ML estimates for real and hypothetical materials (not calculations):

an ML model of a dielectric-dependent hybrid with spin–orbit coupling gives a β-AlGaO<sub>3</sub>/β-Al<sub>0.75</sub>In<sub>0.25</sub>GaO<sub>3</sub> heterostructure on a (−201) β-Al<sub>0.75</sub>In<sub>0.5</sub>Ga<sub>0.75</sub>O<sub>3</sub> substrate (remark: this method failed a lab check) a band offset VBM(β-AlGaO<sub>3</sub>) − VBM(β-Al<sub>0.75</sub>In<sub>0.25</sub>GaO<sub>3</sub>) of -0.2 eV.
ML-HSE06 with spin–orbit coupling gives an In<sub>0.6875</sub>Al<sub>0.3125</sub>As<sub>0.25</sub>P<sub>0.75</sub>/In<sub>0.8125</sub>Al<sub>0.1875</sub>As<sub>0.5</sub>P<sub>0.5</sub> heterostructure on a (001) InP substrate (remark: this method failed a lab check) a band offset VBM(In<sub>0.6875</sub>Al<sub>0.3125</sub>As<sub>0.25</sub>P<sub>0.75</sub>) − VBM(In<sub>0.8125</sub>Al<sub>0.1875</sub>As<sub>0.5</sub>P<sub>0.5</sub>) of -0.1 eV.
ML-r2SCAN meta-GGA gives Sc32Te8S35O5 [C2/m] a static relative permittivity of 22.
ML-r2SCAN+rVV10 predicts that the (0001) Hf<sub>7</sub>TaTe<sub>16</sub> surface [P-6m2, No. 187] has a surface energy γ of 0.1 J/m^2.
ML-DFT (PBEsol) gives the (100) Au<sub>2</sub>La<sub>4</sub>N surface [I4/mmm, No. 139] a surface energy γ of 0.8 J/m^2.
ML-r2SCAN meta-GGA predicts that Al<sub>4</sub>MgO<sub>15</sub>Sc<sub>3</sub>TiY [P2<sub>1</sub>, No. 4] has a high-frequency dielectric constant ε<sub>∞</sub> (r2SCAN) of 4.0.
ML-r2SCAN meta-GGA gives a neutral O vacancy (V<sub>O</sub>) in Cd<sub>15</sub>O<sub>8</sub>RhTe<sub>8</sub> [C2, No. 5] (oxygen chemical potential at its upper limit) an E<sub>f</sub> of 2.4 eV.
an ML model of the study of a defect (r2SCAN+rVV10, against HSE06's band edges) predicts that the H interstitial (H<sub>i</sub>) in Be<sub>3</sub>Rb<sub>2</sub>S<sub>4</sub> [Ibam, No. 72] (remark: further charges may be stable) has a mid-gap defect formation energy in the most favourable chemical-potential limit of 2.0 eV.
ML-HSE06 hybrid DFT predicts that P-site C (C<sub>P</sub>) in MgP<sub>2</sub> [P4<sub>3</sub>2<sub>1</sub>2, No. 96] (remark: further charges may be stable) has an ε(-1/0) − E<sub>v</sub> of 1.0 eV.
ML-HSE06 with spin–orbit coupling predicts that an InGaSb (In content 50%)/In<sub>0.4375</sub>Al<sub>0.5625</sub>As<sub>0.8125</sub>Sb<sub>0.1875</sub> heterostructure on a (001) InP substrate (remark: this method failed a lab check) has a band offset CBM(In<sub>0.4375</sub>Al<sub>0.5625</sub>As<sub>0.8125</sub>Sb<sub>0.1875</sub>) − CBM(In<sub>0.5</sub>Ga<sub>0.5</sub>Sb) of 0.0 eV.
ML-r2SCAN+rVV10 gives Al<sub>3</sub>Sc (111) on a Hf-terminated SrHfO<sub>3</sub> (101) substrate (remark: this method failed a lab check) a work of separation (WoS) of 1.4 J/m^2.
ML-r2SCAN+rVV10 gives ScPd<sub>3</sub> (111) [Pm-3m] on SiGe (110) [F-43m] (remark: this method failed a lab check) a work of interfacial separation of 3.2 J/m^2.
ML-HSE06 hybrid DFT gives the (101) facet of tin sesquiselenide (Sn<sub>2</sub>Se<sub>3</sub>) [Pnma, No. 62] (from the bulk band edges) an ionization potential (IP) of 4.9 eV.
ML-r2SCAN+rVV10 gives amorphous Zn82Hf18 oxide (remark: a learned potential made the glass) a mass density of 6.5 g/cc.
an ML model of the study of a defect (r2SCAN, against HSE06's band edges) predicts that O-site F (F<sub>O</sub>) in lanthanum tantalate (LaTaO<sub>4</sub>) [P2<sub>1</sub>/c, No. 14] (remark: further charges may be stable) has a mid-gap defect formation energy in the most favourable chemical-potential limit of -1.3 eV.
ML-r2SCAN meta-GGA predicts that a film of NbRh<sub>3</sub> on diamond (110) has an interfacial energy of 4.3 J/m^2.
ML-r2SCAN+rVV10 predicts that C<sub>10</sub>CdI<sub>8</sub>N<sub>2</sub>O<sub>2</sub>S<sub>2</sub> [P2<sub>1</sub>/c, No. 14] has an average electron effective mass of 5 m₀.
ML-r2SCAN+rVV10 gives Al<sub>0.52</sub>Si<sub>0.33</sub>B<sub>0.15</sub>O<sub>1.665</sub> glass (remark: a learned potential made the glass) a ΔE<sub>f</sub> of -3.0 eV/atom.
ML-r2SCAN+rVV10 gives a neutral O vacancy (V<sub>O</sub>) in AsBa<sub>2</sub>Cu<sub>2</sub>O<sub>6</sub>Y [P-1, No. 2] (oxygen chemical potential at its upper limit) an E<sub>f</sub> of 3.5 eV.
ML-r2SCAN meta-GGA predicts that Au<sub>4</sub>CdGe<sub>3</sub>La<sub>5</sub>Sb [I-4, No. 82] has an elastic shear modulus of 32 GPa.
ML-r2SCAN meta-GGA predicts that AsIr<sub>2</sub>Y<sub>2</sub> [C2/c, No. 15] has a plasma energy of 2.3 eV.
ML-r2SCAN meta-GGA predicts that Cu<sub>4</sub>Hf<sub>2</sub>Mg<sub>3</sub>Na<sub>2</sub>O<sub>10</sub> [P2<sub>1</sub>/c, No. 14] has an elastic shear modulus of 57 GPa.
ML-r2SCAN meta-GGA gives Be<sub>13</sub>Ho [Fm-3c, No. 226] a bulk modulus of 116 GPa.
ML-r2SCAN+rVV10 with HSE06 band edges gives Fe (110) on a LiTaO<sub>3</sub> (10−10) substrate an electron injection barrier of 1.1 eV.
ML-r2SCAN meta-GGA gives AlCa<sub>2</sub> [Pnma, No. 62] an elastic shear modulus of 16 GPa.
ML-r2SCAN on a learned potential's paths predicts that Ac vacancy hopping in AcB<sub>6</sub> [Pm-3m, No. 221] (path: the easiest) has an E<sub>m</sub> of 4.0 eV.
an ML model of the study of a defect (r2SCAN+rVV10, against HSE06's band edges) predicts that Ca-site Cu (Cu<sub>Ca</sub>) in anti-K2NiF4-type Bi<sub>2</sub>Ca<sub>4</sub>O (remark: further charges may be stable) has a mid-gap defect formation energy in the most favourable chemical-potential limit of 1.0 eV.
an ML model of the study of adsorption in HSE06+D4 (starting from r2SCAN's structures) predicts that the (100) AlMo<sub>3</sub>O<sub>12</sub>Sc surface [P2, No. 3] has a fluorine adsorption energy E<sub>ads</sub> at the HSE06-D4 level of 1.4 eV.
ML-r2SCAN+rVV10 with HSE06 band edges gives RuAl (110) on a WO<sub>3</sub> (010) substrate an electron injection barrier of -0.1 eV.
ML-r2SCAN with hybrid band edges predicts that Si<sub>0.6</sub>Al<sub>0.4</sub>O<sub>1.54</sub>N<sub>0.17</sub>/WSe<sub>2</sub> monolayer (remark: a learned potential made the glass; this method failed a lab check) has a band offset CBM(Si<sub>0.6</sub>Al<sub>0.4</sub>O<sub>1.54</sub>N<sub>0.17</sub>) − CBM(WSe<sub>2</sub>) of 1.8 eV.
ML-r2SCAN meta-GGA gives P<sub>2</sub>RuZr [Pmn2<sub>1</sub>, No. 31] an enthalpy of formation of -1.0 eV/atom.
ML-r2SCAN+rVV10 with HSE06 band edges gives Lu<sub>2</sub>WO<sub>6</sub> (001) [P2/c] on top of BaTiO<sub>3</sub> (11-20) [R3m] a band offset VBM(Lu<sub>2</sub>WO<sub>6</sub>) − VBM(BaTiO<sub>3</sub>) of -0.6 eV.